- amorphous Al60Sb40 oxide: ML-HSE06 hybrid DFT (remark: a learned potential made the glass) predicted gap with tail states 4.11 eV
- amorphous Ge0.66Ta0.34O1.98N0.13: ML-HSE06 hybrid DFT (remark: a learned potential made the glass) predicted gap with tail states 4.27 eV
- amorphous SiO2-MgO-Sc2O3 (molar ratio 78.9:15.8:5.3): ML-HSE06 hybrid DFT (remark: a learned potential made the glass) predicted gap with tail states 5.68 eV
- amorphous Se76Ga13Sb11: ML-r2SCAN+D3 (remark: a learned potential made the glass) predicted gap without tail states 1.17 eV
- amorphous Al72Ta17As11 oxide: ML-HSE06 hybrid DFT (remark: a learned potential made the glass) predicted gap with tail states 5.03 eV
- amorphous Si54Mg38Y8 oxide: ML-HSE06 hybrid DFT (remark: a learned potential made the glass) predicted gap with tail states 5.54 eV
- amorphous As37S27Ge18Te18: ML-HSE06 hybrid DFT (remark: a learned potential made the glass) predicted gap without tail states 1.80 eV
- amorphous Se50Ge35Si11S4: ML-HSE06 hybrid DFT (remark: a learned potential made the glass) predicted gap without tail states 2.11 eV
- amorphous Se71Sb17Ge12: ML-r2SCAN+D3 (remark: a learned potential made the glass) predicted gap without tail states 1.46 eV
- amorphous SrO-SiO2-Sc2O3 (molar ratio 50.6:34.5:14.9): ML-r2SCAN meta-GGA (remark: a learned potential made the glass) predicted gap with tail states 4.14 eV
- amorphous Se72Ge21As7: ML-r2SCAN+D3 (remark: a learned potential made the glass) predicted gap without tail states 1.79 eV
- amorphous Si94Y6 oxynitride with 40% N: ML-r2SCAN meta-GGA (remark: a learned potential made the glass) predicted gap with tail states 3.48 eV
- amorphous SiO2-Y2O3 (molar ratio 70.1:29.9): ML-r2SCAN meta-GGA (remark: a learned potential made the glass) predicted gap with tail states 4.67 eV
- amorphous As11Ga4S74Sb11: ML-r2SCAN+D3 (remark: a learned potential made the glass) predicted gap without tail states 1.60 eV
- amorphous Se54S30Si16: ML-r2SCAN+D3 (remark: a learned potential made the glass) predicted gap without tail states 2.09 eV
- amorphous La0.52Al0.28Si0.2O1.33N0.18: ML-r2SCAN meta-GGA (remark: a learned potential made the glass) predicted gap with tail states 3.45 eV
- amorphous SiO2-Ta2O5 (molar ratio 93:7): ML-r2SCAN meta-GGA (remark: a learned potential made the glass) predicted gap with tail states 4.53 eV
- amorphous Sb7Si5Se61Te27: ML-r2SCAN+D3 (remark: a learned potential made the glass) predicted gap without tail states 1.16 eV
- amorphous Si0.65Sc0.28Ti0.07O0.99N0.58: ML-HSE06 hybrid DFT (remark: a learned potential made the glass) predicted gap with tail states 3.52 eV
- amorphous Si79Al21 oxynitride with 40% N: ML-r2SCAN meta-GGA (remark: a learned potential made the glass) predicted gap with tail states 3.71 eV
- amorphous Ta0.62Si0.38O1.18N0.75: ML-HSE06 hybrid DFT (remark: a learned potential made the glass) predicted gap with tail states 3.16 eV
- amorphous S54Ge27Se11Ga8: ML-r2SCAN+D3 (remark: a learned potential made the glass) predicted gap without tail states 2.09 eV
- amorphous La40Y36Si16Ti8 oxide: ML-HSE06 hybrid DFT (remark: a learned potential made the glass) predicted gap with tail states 4.93 eV
- amorphous Se49As39Si12: ML-r2SCAN+D3 (remark: a learned potential made the glass) predicted gap without tail states 1.80 eV
- amorphous Si0.82Mg0.12Y0.06O1.59N0.18: ML-r2SCAN meta-GGA (remark: a learned potential made the glass) predicted gap with tail states 3.99 eV
- amorphous Al2O3-SiO2-Y2O3-Ta2O5 (molar ratio 29.4:41.3:16.7:12.7): ML-r2SCAN meta-GGA (remark: a learned potential made the glass) predicted gap with tail states 4.13 eV
- amorphous S68Se15Ta7Sb6As4: ML-r2SCAN+D3 (remark: a learned potential made the glass) predicted gap without tail states 1.68 eV
- amorphous Te73As15Sb12: ML-r2SCAN+D3 (remark: a learned potential made the glass) predicted gap without tail states 0.87 eV
- amorphous S43Y34Al19Ti4 oxynitride with 40% N: ML-HSE06 hybrid DFT (remark: a learned potential made the glass) predicted gap with tail states 3.50 eV
- a-Si–Ti–Y–O–N (29.8 at.% Si, 2.7 at.% Ti, 1.7 at.% Y, 61.8 at.% O and 3.9 at.% N): ML-r2SCAN meta-GGA (remark: a learned potential made the glass) predicted gap with tail states 2.91 eV
- amorphous Te0.89Ti0.11O1.15N0.57: ML-HSE06 hybrid DFT (remark: a learned potential made the glass) predicted gap with tail states 2.55 eV
- amorphous Se60Ge21Si12Ga7: ML-r2SCAN+D3 (remark: a learned potential made the glass) predicted gap without tail states 1.88 eV